This document contains no calculations or measurements, only machine-learned estimates of what each named method would give. Some random noise has been added.

ML-estimated HSE06 hybrid DFT puts the binding energy (positive if they attract) (between neutral defects) for a Si vacancy defect paired with a Cu substitutional on Si (Vac_Si–Cu_Si) in zircon-type ZrSiO4 at about 0.8 eV.
Note that the ML-estimated r2SCAN meta-GGA bulk-to-interface segregation energy for the C_Ge substitutional defect located at the Ge(110)/WSi2 (MoSi2 type) boundary (remark: an idealized interface) is -1.3 eV.
At the ML-estimated HSE06 hybrid DFT level, the binding energy (positive if they attract) (between neutral defects) for the sulfur–boron complex (S_Ge–B_Si) in zinc-blende Si0.5Ge0.5 (modeled as an ordered alloy) is 1.6 eV.
For reference, the ML-estimated HSE06 hybrid DFT binding energy (positive if they attract) (between neutral defects) for Ti on Ge's site next to interstitial Cu in diamond-cubic Ge (Fd-3m) is about 0.81 eV.
Evaluating the interfacial work of separation (both surfaces relaxed, impurity retained by the one that binds it more strongly) for Sn(100)/PdCoO2(01-12) with fluorine impurities at 7.7e14 cm⁻² between film and substrate (remark: this method has passed no lab check, and failed one on pairs that react) with ML-estimated r2SCAN+rVV10 gives 1.4 J m-2.
ML-estimated r2SCAN+rVV10 film-substrate work of separation (including relaxation, with the impurity remaining on the surface where it is more stable) for Pd(111) deposited over a sheet density of 9.4e14 boron atoms per cm² on La2O3(0001) (remark: this method failed a lab check: a work of adhesion's change between two substrates): 1.71 J m-2.
